Machine-learning estimates, not calculations

* zinc-blende GaSb (space group F-43m), diffusion of the Re(Ga)-V(Ga) complex, 1+ charge state: ML-r2SCAN migration barrier 1.83 eV
* InP (space group F-43m), Mn migration by the vacancy mechanism, zinc-blende, on In's site, paired with a vacancy of In, charge -4: estimated r2SCAN migration barrier 1.74 eV
* Ge (space group Fd-3m), Co migration by the interstitial mechanism, diamond-cubic, charge 0: ML-predicted r2SCAN migration barrier 0.15 eV
* Al2O3 (space group R-3c), W migration by the interstitial mechanism, corundum, charge 0: estimated HSE06 migration barrier 2.57 eV
* diamond-cubic Si (space group Fd-3m), diffusion of interstitial Ni, 1+ charge state: ML-r2SCAN migration barrier 0.23 eV
* cubic tantalum monocarbide (TaC) (space group Fm-3m), vacancy-mediated Mn diffusion on the C sublattice, rock-salt: ML-r2SCAN migration barrier 4.13 eV
* rhombohedral AlLaO3 (space group R-3c), diffusion of interstitial Re, 1+ charge state: surrogate HSE06 migration barrier 1.9 eV
* fcc Au (space group Fm-3m), diffusion of the O(Au)-V(Au) complex: ML-estimated r2SCAN migration barrier 0.41 eV